Estimates for ideal, clean interfaces

When an orthorhombic AgCu₂PS₄(010)/tetragonal BaSe₃(100) stack is calculated with estimated r²SCAN+rVV10, the work of separation is 0.4 J m⁻². When a cubic RbMnF₃(100)/rhombohedral KPrS₂(101̄4) stack is calculated with estimated r²SCAN+rVV10, the work of separation is 1 J m⁻². We ran estimated r²SCAN+rVV10 on P63/mmc Ho(0001) on I4/mcm CsN3(112) (remark: this method failed a lab check: work of separation) and found that its work of separation is 1.6 J m⁻². When a L12 NbIr₃(110)/orthorhombic ZrGe₂(001) stack is calculated with estimated r²SCAN+rVV10, the work of separation is 4.1 J m⁻². When Im-3m W(110) on Pm-3m Na3OCl(110) is calculated with estimated r²SCAN+rVV10 (remark: this method failed a lab check: work of separation), the work of separation is 0.5 J m⁻². When a half-Heusler TaRuSb(110)/orthorhombic Rb₂P₃(111) stack is calculated with estimated r²SCAN+rVV10, the work of separation is 1.6 J m⁻². When a tetragonal Hf₃Ge(100)/tetragonal SrMoO₄(001) stack is calculated with estimated r²SCAN+rVV10 (remark: this method failed a lab check: work of separation), the work of separation is 2.1 J m⁻². We ran estimated r²SCAN+rVV10 on Fm-3m LiBr(100) on Fm-3m NaBr(110) and found that its work of separation is 0.2 J m⁻². When Rh(111) on a Ni₂B(112) substrate is calculated with estimated r²SCAN+rVV10 (remark: this method has passed no lab check, and failed one on pairs that react), the work of separation is 4.6 J m⁻². We ran estimated r²SCAN+rVV10 on a monoclinic Ga₂O₃(100)/layered antiperovskite Na₄OI₂(001) stack and found that its work of separation is 0.3 J m⁻². When a L10 NbIr(101)/tetragonal Ni₃P(101) stack is calculated with estimated r²SCAN+rVV10, the work of separation is 4.1 J m⁻². We ran estimated r²SCAN+rVV10 on a fcc Co(111)/tetragonal CuInS₂(110) stack (remark: this method failed a lab check: work of separation) and found that its work of separation is 1.9 J m⁻². We ran estimated r²SCAN+rVV10 on P63/mmc Er(0001) on Fm-3m HfO2(110) (remark: this method failed a lab check: work of separation) and found that its work of separation is 2.3 J m⁻². We ran estimated r²SCAN+rVV10 on Sb(0001) on PbO(001) (litharge structure) (remark: this method failed a lab check: a work of adhesion's change between two substrates) and found that its work of separation is 0.3 J m⁻². We ran estimated r²SCAN+rVV10 on Sc(0001) on YAlO3(100) (orthorhombic perovskite structure) (remark: this method failed a lab check: a work of adhesion's change between two substrates) and found that its work of separation is 2.3 J m⁻². We ran estimated r²SCAN+rVV10 on Sr(001) on a Si-terminated Ti₃SiC₂(0001) substrate (remark: this method has passed no lab check, and failed one on pairs that react) and found that its work of separation is 2.2 J m⁻². When a cubic LaMg₂(100)/hexagonal Na₃Sb(0001) stack is calculated with estimated r²SCAN+rVV10 (remark: this method failed a lab check: work of separation), the work of separation is 0.9 J m⁻². We ran estimated r²SCAN+rVV10 on a cubic CsCl(110)/InSe(0001) (P6₃/mmc) stack and found that its work of separation is 0.2 J m⁻². We ran estimated r²SCAN+rVV10 on Im-3m Cs(100) on R-3 Ba2BiSbO6(01-12) (remark: this method failed a lab check: work of separation) and found that its work of separation is 0.9 J m⁻². We ran estimated r²SCAN+rVV10 on Hf(0001) on a LaInO₃(001) substrate (remark: this method failed a lab check: a work of adhesion's change between two substrates) and found that its work of separation is 3.9 J m⁻². When a hexagonal C(0001)/ε-GaSe(0001) stack is calculated with estimated r²SCAN+rVV10 (remark: this method failed a lab check: work of separation), the work of separation is 0.3 J m⁻². When Pb(111) on Si-ended CoSi(111) (FeSi structure) is calculated with estimated r²SCAN+rVV10 (remark: this method has passed no lab check, and failed one on pairs that react), the work of separation is 1.8 J m⁻². When Fm-3m LiF(100) on Pbcm PbO(100) is calculated with estimated r²SCAN+rVV10, the work of separation is 0.3 J m⁻². When an orthorhombic Sr₂In₂O₅(100)/tetragonal AgGaSe₂(101) stack is calculated with estimated r²SCAN+rVV10, the work of separation is 1.8 J m⁻².